{"formula": "Mg7Ga7FeF38", "sg": "C2/c", "xc": "ML-r2SCAN+U", "electron band mass [m₀]": 48}
{"formula": "ordered Ba0.875Sr0.125F2", "sg": "I4/m", "xc": "ML-DFT-r2SCAN", "electron band mass [m₀]": 0.6}